Surrogate-model predictions for known or invented materials (not simulated directly)

Crystal; Theory; Remark; Electron barrier from the first layer into the second [eV]
Al0.6875Ga0.3125As0.4375P0.1875Sb0.375/Cd0.0625Mg0.9375Se on InP(001); ML-HSE06 with spin–orbit coupling; this method failed a lab check; -0.07